Surrogate-model predictions

ML-estimated hybrid DFT (HSE06) predicts that the (N_O–N_i) defect complex in monoclinic HfO2 (space group P2_1/c) has a binding energy (positive if they attract) (N_O(+2) + N_i(+2) → N_O–N_i(+4)) of 0.96 eV. ML-estimated hybrid DFT (HSE06) predicts that the (Sc_C–v_Si) defect complex in 4H-CSi has a binding energy (positive if they attract) (between neutral defects) of 5.03 eV.